# Approximate values from a learned model for possibly hypothetical materials (not simulated directly)

formula; symmetry; case; method; remark; result
monoclinic Mg4CsB3N6; No. 12; -; ML-r²SCAN; -; mh 2.26 m_0
monoclinic Sc2Se5O13; No. 11; -; ML-r²SCAN; -; electron effective mass m* 3.1 m_0
triclinic PuCs2I6; No. 2; -; ML-HSE06; -; predicted VBM–CBM gap 1.25 eV
a-Al0.56Te0.29Hf0.15O1.72; -; -; ML-r²SCAN; a learned potential made the glass; DC dielectric constant 12.4
orthorhombic PtGe2(110)/γ′-Cu3Al(100) junction; -; -; ML-r2SCAN+rVV10; this method failed a lab check; work of separation per unit area 2.05 J/m²
a-Mg0.46Al0.39Ta0.15O1.42; -; -; an ML model of a learned potential; -; volumetric mass density 4.16 g/cm^3
orthorhombic InPtMgCa; No. 36; (001) surface plane; ML-r²SCAN; -; work function φ 3.65 eV
orthorhombic MnTi7Ge6C5; No. 47; (001) surface plane; ML-r²SCAN; -; surface energy σ 1.11 J/m²